Estimates, from a fitted model

Table. ML-estimated forbidden gap [eV].
HoP₂BiO₈, 4.45
Tl2SiO3, 3.24
Mn₄N₂Cl₃, 2.72
Gd8MnFeRe2O22, 1.93
PbSe₀.₉₈Te₀.₀₂, 0.20
Al₇Sb₃P₄, 1.79
Rb₀.₉₆K₀.₀₄GaS₂, 3.64
YbNdS₃, 1.79